# Predictions of a model fitted to DFT for materials that may not exist (not simulated directly)

[ML-r2SCAN+rVV10] Mg7SnS8 (P3m1), temperature: 300: lattice contribution to the thermal conductivity at 300 K (directional average, single isotope per element, r2SCAN + BTE) = 6.1 W/m·K